Formula	Symmetry	Case	Functional	Remark	Formation energy with Fermi level in mid gap [eV]
ordered Ba1.5Ca0.5Si	Ibam, No. 72	La substituting for Ba, under the most favorable growth conditions for the defect	ML-r2SCAN with HSE06 band edges	further charges may be stable	-0.11
Hf7SiO16	P-1, No. 2	native Si interstitial, under the most favorable growth conditions for the defect	ML-r2SCAN with HSE06 band edges	further charges may be stable	1.15
calcium disulphide (CaS2)	Pa-3, No. 205	Cu substituting for S, under the most favorable growth conditions for the defect	ML-r2SCAN with HSE06 band edges	further charges may be stable	2.58
NaVO3·H2O	Pnma, No. 62	native H interstitial, under the most favorable growth conditions for the defect	ML-r2SCAN+rVV10 with HSE06 band edges	further charges may be stable	-0.06